Estimates for ideal, clean interfaces

- PtCoO<sub>2</sub>(0001) (R-3m)/FeP<sub>2</sub>(001) (Pnnm) junction: surrogate r2SCAN+rVV10 (remark: this method failed a lab check: work of separation) work of separation 5.02 J/m²